Machine-learned estimates follow: all values approximate what the named method would give, and none is a calculation or measurement. Some random noise has been added.

Next is substitutional Mg at the plane of contact between Sc5Si3 (Mn5Si3 type) and Si(111) (remark: an idealized interface), where ML-estimated r2SCAN puts the best-site segregation energy (interface minus semiconductor interior) at about -1.69 eV.
For a film of Sr(001) on BaO-ended cubic perovskite-type BaZrO3(001) with 1.1e15 atoms/cm² of B at the interface (remark: this method failed a lab check: a work of adhesion's change between two substrates), the relaxed separation work (lower of the values for leaving the impurity on the film or on the substrate) at the ML-estimated r2SCAN+rVV10 level of theory is 0.68 J/m².
The ML-estimated r2SCAN prediction for the work of separation after relaxation of Y2SiO5(-111) (X2 oxyorthosilicate structure) coated with W(110), with Cl at 1/4 monolayer coverage at the boundary (remark: not checked against measurements) is about 0.1 J/m2.
In ML-estimated HSE06, the binding energy of the added interstitial associated with an interstitial C atom trapped by the vacancy-centred Mg4V cluster in Si (remark: all defects neutral) is 2.0 eV.
The best-site segregation energy for one P atom in place of a host Si atom at the junction of Na (bcc) and Si(110) (remark: an idealized interface), according to ML-estimated r2SCAN, is -1.8 eV.
Note on one Pd atom in an interstitial position with Bi on the O sublattice as its nearest neighbour in litharge-type SnO: binding energy (drop in energy from two distant neutral defects to one neutral pair) with ML-estimated HSE06 is about 0.45 eV.
In the ML-estimated HSE06 description of Te substituting for S and an added Ti atom on top of the layer on neighbouring sites in monolayer WS2, the binding energy (energy released when two neutral defects form a neutral pair) is 0.3 eV.
ML-estimated HSE06 binding energy (cost of moving the two defects far apart, all species neutral) for an extra C atom between lattice sites as a nearest neighbour of a single Hf atom replacing Si in SiGe, ordered as zinc blende (the real alloy is random): about 1.9 eV.
If ML-estimated HSE06 is used for a single Ni atom replacing Si and interstitial C on neighbouring sites in Si, the resulting binding energy (neutral pair relative to its separate neutral parts, positive if bound) is about 2.31 eV.
If ML-estimated r2SCAN is used for an extra W atom between lattice sites at the interface of Hf on Si(001) (remark: an idealized interface), the resulting energy of segregation (dopant at the optimal interface site minus dopant in the semiconductor) is about -2.1 eV.
The binding energy (cost of moving the two defects far apart, all species neutral) that ML-estimated HSE06 assigns to As on the O sublattice immediately neighbouring a single Mo interstitial in rutile TiO2 is 1.9 eV.
Result for Zn on a host lattice site at the interface of Mo (bcc) on Si(001) (remark: an idealized interface), ML-estimated r2SCAN level, minimum segregation energy (interface minus semiconductor interior, at the most favourable site): -2.3 eV.
For the Ru-on-Ge substitution as a nearest neighbour of Y occupying one Ge site in SiGe, ordered as zinc blende (the real alloy is random), the binding energy (energy released when two neutral defects form a neutral pair) expected from ML-estimated HSE06 is 1.0 eV.
The ML-estimated r2SCAN value of the work of separation for Cr(110) in contact with Ta2C(01-12) (anti-CdI2 structure) across an interface containing an amount of F equivalent to 0.42 ML (remark: not checked against measurements) is 1.5 J/m².
The value we adopt for the ML-estimated r2SCAN+rVV10 relaxed separation energy per unit area of Ru(0001) on MgO(001) (rock salt structure) with C at a dose of 9.1e14 cm^-2 trapped beneath the film (remark: this method failed a lab check: a work of adhesion's change between two substrates) is 1.0 J/m2.
